Within an ML model of a dielectric-dependent hybrid+SOC, the junction between PbSnO3 and PbTiO3, (001) orientation, at the in-plane lattice constant of YLuO3 (remark: this method failed a lab check) is found to have a conduction band offset E_c(PbTiO3) − E_c(PbSnO3) of -0.19 eV.

Within ML-r2SCAN+rVV10 with HSE06 band edges, Fm-3m LiF(100) on P63/mmc MoTe2(0001) is found to have a valence band offset E_v(LiF) − E_v(MoTe2) of -4.39 eV.

monoclinic Cd3Ge12Te13S2 (space group P2_1/c) was studied in ML-DFT-HSE06, where its high-frequency dielectric constant equals 16.0.

Within ML-r2SCAN+rVV10, the RuAl(110)/Cu2ZnGeS4(110) interface (remark: this method failed a lab check) is found to have a work per unit area to separate the interface into two free surfaces of 2.02 J/m^2.

Ba4Ir3NbO12 (space group R-3m) was studied in ML-DFT-r2SCAN, where its high-frequency dielectric constant equals 7.92.

Within ML-r2SCAN+rVV10, amorphous Ti73La14Nb13 oxide (remark: a learned potential made the glass) is found to have a dens. of 4.49 g/cm3.

Within ML-r2SCAN+rVV10 with HSE06 band edges, the TiN(100)/CdSnP2(110) interface (remark: this method failed a lab check) is found to have an electron barrier height of 0.48 eV.

Within ML-r2SCAN+rVV10 with HSE06 band edges, ML BiOI supported on As(0001) (remark: this method failed a lab check) is found to have an electron barrier height of -0.18 eV.

Within ML-DFT-r2SCAN, a single zinc impurity atom in fcc Pt is found to have a heat of solution with respect to the pure elemental solute of -1.56 eV.

ML α-In2Se3 (octahedral In down) supported on NbC(100) was studied in ML-r2SCAN+rVV10, where its work per unit area to rigidly separate the interface equals 0.87 J/m^2.

Within ML-r2SCAN+rVV10, the (21-32) surface of NaCu3S2 (space group P-3m1) is found to have an ionization energy of 4.60 eV.

Within ML-r2SCAN+rVV10 with HSE06 band edges, P63/mmc Cr2AlC(0001) on Pnma GeSe(100) (remark: this method failed a lab check) is found to have an electron barrier height of 0.23 eV.

Re(0001) on top of KBr(001) was studied in ML-r2SCAN+rVV10 with HSE06 band edges, where its electron barrier height equals 2.25 eV.

Within ML-r2SCAN+rVV10, SrAg2S2 (space group P-3m1) (remark: without LO-TO splitting) is found to have a highest phonon wavenumber at q = 0 (without LO–TO splitting) of 248 cm⁻¹.

Within ML-DFT-r2SCAN, a-Zr44Mg16Fe25Ti15 (remark: a learned potential made the glass) is found to have an E_form of 0.12 eV atom⁻¹.

tetragonal K5V3O10 (space group P4_12_12) was studied in ML-DFT-r2SCAN, where its modulus of elasticity in shear equals 16.3 GPa.

tetragonal RaGaAlSe4 (space group P4/nbm) was studied in ML-DFT-HSE06, where its predicted energy band gap equals 2.97 eV.

the Ag(111)/BaTe3(001) interface was studied in ML-r2SCAN+rVV10 with HSE06 band edges (remark: this method failed a lab check), where its electron barrier height equals 0.25 eV.

Within an ML model of a dielectric-dependent hybrid+SOC, Ca0.5Pb0.5Zr0.25Hf0.75O3/Ba0.5Ca0.5HfO3 on Ba0.5Sr0.5ZrO3(001) (remark: this method failed a lab check) is found to have a conduction band offset E_c(Ba0.5Ca0.5HfO3) − E_c(Ca0.5Pb0.5Zr0.25Hf0.75O3) of 0.22 eV.

Within ML-DFT-r2SCAN, hexagonal NiPdAl (space group P-62m) is found to have a ΔE_f of -0.56 eV atom⁻¹.

monoclinic Ag5SbTe4 (space group C2/m) was studied in ML-r2SCAN+rVV10, where its modulus of elasticity in shear equals 14.4 GPa.

Within ML-DFT-r2SCAN, crystalline Ag3Mo on amorphous HfO2 with 7 O/nm² between them (remark: a learned potential made the glass; this method failed a lab check) is found to have a metal gate effective work function of 5.39 eV.

IrGa on InAlAs2(001) was studied in ML-DFT-r2SCAN, where its interface energy per unit area equals 0.69 J/m^2.

An O self-interstitial (O(i)) in monoclinic Sr2BiAlO5 (space group P2_1) was studied in ML-r2SCAN with HSE06 band edges (remark: further charges may be stable), where its acceptor ionization energy (0/−) equals 1.72 eV.